Within ML-r2SCAN+rVV10, the (001) surface of Ga2GeSe (space group I-42d) (from the bulk band edges) is found to have an electron affinity χ of 4.0 eV.
K2Fe(CO3)2(1 1 0) surface (space group C2/m) (from the bulk band edges) was studied in ML-DFT-HSE06, where its electron affinity χ equals 0.7 eV.
Within ML-DFT-r2SCAN, NH4Cu(HSeO3)2Cl(0 0 1) surface (space group Pnma) (from the bulk band edges) is found to have an electron affinity χ of 4.8 eV.
IrSiSe(0 0 1) surface (space group P2_1/c) (from the bulk band edges) was studied in ML-DFT-HSE06, where its electron affinity χ equals 4.2 eV.
C6H11N2O4P(1 1 4) surface (space group P-1) (from the bulk band edges) was studied in ML-r2SCAN+U, where its electron affinity χ equals 2.5 eV.
Within ML-DFT-HSE06, the (51-1) surface of LiAl3ON3H (space group C2/m) (from the bulk band edges) is found to have an electron affinity χ of 1.0 eV.
Within ML-DFT-HSE06, the (100) surface of LiAlGeO4 (space group I-4) (from the bulk band edges) is found to have an electron affinity χ of 3.9 eV.
Within ML-DFT-r2SCAN, PbTi2O6(0 0 1) surface (space group C2/m) (from the bulk band edges) is found to have an electron affinity χ of 6.0 eV.
Within ML-DFT-HSE06, strontium pyroborate(1 0 -2) surface (space group P2_1/c) (from the bulk band edges) is found to have an electron affinity χ of 0.2 eV.
Within ML-r2SCAN+U, Na14Mn2O9(2-1-11) surface (space group P-3) (from the bulk band edges) is found to have an electron affinity χ of 1.2 eV.
Within ML-DFT-HSE06, BaGe2Te3As2Se3(0 1 0) surface (space group Cc) (from the bulk band edges) is found to have an electron affinity χ of 4.0 eV.
Within ML-DFT-r2SCAN, MnIn4Fe8Bi3Te16(1 1 0) surface (space group I-42m) (from the bulk band edges) is found to have an electron affinity χ of 4.4 eV.